These calculated values have been blurred a little, so none is exact

[approximate r2SCAN] bixbyite In2O3, diffusing W interstitials, q = +6 (remark: r2SCAN's barrier changed by -1.14 eV from the smaller supercell to the larger, so it may not be converged in the cell's size; In r2SCAN a form with the displaced host atom further from the guest, or the host further rearranged, lies up to 1.2 eV below the lowest compact form): migration barrier (in all three dimensions) = 1.82 eV
[approximate HSE06] monoclinic ZrO2, La on Zr's site next to interstitial H (remark: the host may rearrange around La_Zr–H_i(+2); the host may rearrange around La_Zr(+1)): association energy for La_Zr(+1) + H_i(+1) → La_Zr–H_i(+2) = -0.39 eV
[approximate HSE06] monoclinic HfO2 [P21/c], Sr on Hf's site next to interstitial F (remark: Sr_Hf–F_i can rearrange into a lower defect; F_i can rearrange into a lower defect): binding energy (positive if they attract) (Sr_Hf(-2) + F_i(-1) → Sr_Hf–F_i(-3)) = 0.31 eV
[approximate HSE06] α-Al2O3, nearest-neighbour configuration of Ti at a site normally held by Al and the H_i defect: pair binding energy at total charge -1 = 1.41 eV
[approximate HSE06] β-Si3N4, C_N substitution paired with an O atom at an interstitial site: ε(+1/0) above the valence band maximum = 1.42 eV
[approximate r2SCAN] SiC [P63mc], +2 state of vacancy-assisted N on C sites (with V_C), 4H, unpaired electrons: 1: energy barrier for diffusion (excluding formation) (within the (0 0 1) plane) = 4.79 eV
[approximate HSE06] α-quartz SiO2 [P3221], Hf at a site normally held by Si adjacent to the B-on-Si substitution: neutral complex dissociation energy = 1.01 eV
[approximate HSE06] ZB GaAs, Ga on the As sublattice in the first coordination shell of Be occupying one Ga site (remark: at or just beyond a band edge in HSE06): transition level above valence band (-2/-3) = 1.22 eV
[approximate HSE06] wurtzite GaN, Be replacing a Ga atom paired with P replacing a N atom (remark: Be_Ga–P_N can rearrange into a lower defect): location of ε(0/-1) above the valence band edge = 0.93 eV
[approximate r2SCAN] Sc2O3 [Ia-3], Zr migration by the vacancy mechanism, bixbyite, on Sc's site, paired with a vacancy of Sc, charge -2: kinetic barrier to long-range diffusion (in all three dimensions) = 3.36 eV
[approximate HSE06] β-Ga2O3, 1NN complex of interstitial O with the Al_Ga substitutional defect: binding energy (positive if they attract) (Fermi level at the conduction band's bottom) = 0.31 eV
[approximate HSE06] alpha-quartz GeO2 [P3121], one H atom in an interstitial position and one H atom in an interstitial position on neighbouring sites (remark: the host may rearrange around H_i(-1)): charge-conserving binding energy for H_i(-1) + H_i(+1) → H_i–H_i(0) = 1.78 eV
[approximate HSE06] wurtzite AlN [P63mc], C_N-Zn_Al complex (remark: C_N–Zn_Al(+3) has rearranged away from the named sites): transition level for +3/0 relative to the VBM = 1.34 eV
[approximate HSE06] diamond cubic Si [Fd-3m], first-neighbour pair formed by an interstitial O atom and one N atom in place of a host Si atom: transition level above valence band (0/-1) = 1.04 eV